| Crystal | Space group | Method | Absorption cross section per unit volume of a small sphere in water from 400 to 700 nm [μm²/μm³] |
|---|---|---|---|
| ScZr2TlB5 | P-3m1 | ML-r²SCAN | 14.3 |
| GaCo4Zn | F-43m | ML-r²SCAN | 18.4 |
| ZrNiAs | P63/mmc | ML-r²SCAN | 12.9 |
| Cu12Ni4Pd4Pt5Au15 | No. 35 | ML-r²SCAN | 19.5 |
| Hf4PtZn | No. 123 | ML-r²SCAN | 12.8 |
| BaPd2F11 | I4/mcm | ML-r²SCAN | 4.13 |
| Li6Sb2As | No. 189 | ML-r²SCAN | 13.5 |
| Sc4Bi2PTe | P2/m | ML-r²SCAN+rVV10 | 12.4 |